# Surrogate-model predictions for materials that may not exist (not calculations)

We ran ML-r²SCAN on HfRhBi (F-43m) (for T = 300 K) and found that its median speed of heat-carrying phonons is 2.03 km s⁻¹.
When YZr2Os (P4/nmm) is calculated with ML-r²SCAN, the E_coh is 6.15 eV per atom.